| crystal | symmetry | system | theory | remark | result |
|---|---|---|---|---|---|
| orthorhombic PtK2As2 | Cmcm, #63 | (110) slab | ML-r²SCAN | - | valence band maximum below the vacuum level 1.99 eV |
| In0.75Ga0.25As0.1875P0.8125–InxGa1−xAs (x = 0.3125) heterointerface (substrate: GaAs(001)) | - | - | ML-HSE06+SOC | this method failed a lab check | valence band offset of In0.75Ga0.25As0.1875P0.8125 with respect to In0.3125Ga0.6875As -0.36 eV |
| rhombohedral In4ZnP4S | R3m, #160 | magnesium-for-indium substitution | an ML model of the study of a defect (r2SCAN+rVV10, against HSE06's band edges) | further charges may be stable | defect formation energy at mid-gap under the most favorable growth conditions 0.73 eV |
| rhombohedral ScAg2KCl6 | R3, #146 | - | ML-r2SCAN+rVV10 | - | effective mass of holes 3.5 m₀ |
| trigonal AlCo2GeSb | P3m1, #156 | - | ML-r²SCAN | - | G-modulus 59 GPa |
| monoclinic HfErBiCaO6 | Pc, #7 | (010) slab | ML-r²SCAN | 4f levels left out | valence band maximum below the vacuum level 5.68 eV |
| orthorhombic CuY3Si2 | Pnma, #62 | (001) slab | ML-r2SCAN+rVV10 | - | E_vac − E_F 3.50 eV |
| amorphous Fe64P12Ti24 | - | - | ML-r²SCAN | a learned potential made the glass; the modulus is about 15% above a fully relaxed glass's | modulus of elasticity 137 GPa |